{"formula": "Sr2Mg22MnZn3Pt4", "sg": "I4/mmm", "xc": "ML-r²SCAN", "shear modulus [GPa]": 29}